Estimates for ideal, clean interfaces

Crystal, Method, Remark, W_sep [J m⁻²]
Pbcn W2C(101) on Fm-3m Rh2P(111), ML-estimated r²SCAN+rVV10, -, 3.85
CuI(100) (F-43m) with a BaNb4O6(100) (P4/mmm) overlayer, ML-estimated r²SCAN+rVV10, this method failed a lab check: work of separation, 1.24
Na(111) (Im-3m) with a Pt2Ge(11-21) (P-62m) overlayer, ML-estimated r²SCAN+rVV10, -, 1.73
Ba3P4(100) (Fdd2) with a Ba2PdF6(100) (Cmce) overlayer, ML-estimated r²SCAN+rVV10, -, 1.61